These notes report only estimates from a machine-learned model of what the named methods would give, not calculations or measurements. Some random noise has been added.

If you need the interfacial work of separation (both surfaces relaxed, impurity retained by the one that binds it more strongly) for the Sn(100)-on-Hf-ended SrHfO3(101) (orthorhombic perovskite structure) interface carrying S at 3.0 atoms per nm² (remark: not checked against measurements), surrogate r2SCAN gives 0.3 J/m2.
Q: What is the surrogate r2SCAN+rVV10 relaxed adhesion energy (work per area to split the interface, minimized over which surface keeps the impurity) for an overlayer of Pb(111) on B-ended TaB2(0001) (aluminium diboride structure) with O at a coverage of 1.29 ML at the buried interface (remark: this method has passed no lab check, and failed one on pairs that react)? A: about 1.2 J/m2.
The predicted relaxed film-substrate work of separation for the W(110)/B-type pentoxide-type Nb2O5(111) stack with 12.9 atoms/nm² of Zr between the layers (remark: this method failed a lab check: a work of adhesion's change between two substrates), using surrogate r2SCAN+rVV10, is 2.85 J/m².
According to surrogate r2SCAN+rVV10, the relaxed work of separation (impurity left on the energetically preferred surface) for the Ru(0001)/Zr-ended orthorhombic perovskite-type CaZrO3(010) junction incorporating Cl impurities at 1.1e15 cm⁻² (remark: this method failed a lab check: a work of adhesion's change between two substrates) equals 1.0 J/m2.
The table lists the surrogate r2SCAN+rVV10 relaxed film-substrate work of separation for the Cd(0001)-on-FeSi-type CoSi(110) interface carrying Cl at a coverage of 0.82 ML (remark: this method has passed no lab check, and failed one on pairs that react) as 0.8 J/m2.
In surrogate r2SCAN, the film-substrate work of separation (including relaxation, with the impurity remaining on the surface where it is more stable) associated with the Pd(111)/BeO(10-10) (wurtzite structure) stack with 8.5e14 atoms/cm² of B between the layers (remark: not checked against measurements) is about 0.1 J/m2.
